Estimates for ideal, clean interfaces

formula; method; W_sep [J m-2]
CuBr(110) [F4̄3m] covered by CaS(100) [Fm3̄m]; surrogate r²SCAN+rVV10; 0.39
HoRh(100) [Pm3̄m] covered by CoSi₂(111) [Fm3̄m]; surrogate r²SCAN+rVV10; 4.32